ML estimates for known or invented materials (not calculations):

With ML-r2SCAN, we obtain for Be$_{2}$VN$_{3}$ in Cmc2$_{1}$ a hole polaron effective mass of 1.41 m₀. Calculations on InGeS in R$\bar{3}$m with ML-r2SCAN+rVV10 and r2SCAN yield a hole polaron effective mass of 0.361 m₀. With ML-r2SCAN, we obtain for La3AgO6 in P2/m a hole polaron effective mass of 5.6 m₀. Calculations on BaGe$_{2}$P$_{2}$ in P4$_{2}$mc with ML-r2SCAN+rVV10 and r2SCAN yield a hole polaron effective mass of 0.343 m₀. With ML-r2SCAN+rVV10 and r2SCAN, we obtain for Mg3AlP3 in Cmce a hole polaron effective mass of 0.86 m₀. Calculations on BiGaAl2S6 in C2/c with ML-r2SCAN+rVV10 and r2SCAN yield a hole polaron effective mass of 3.39 m₀. With ML-r2SCAN, we obtain for LaBiV$_{2}$O$_{8}$ in I$\bar{4}$m2 a hole polaron effective mass of 5.6 m₀. Calculations on Er(OH)$_{3}$ (erbium trihydroxide) in P6$_{3}$/m with ML-r2SCAN yield a hole polaron effective mass of 4.7 m₀.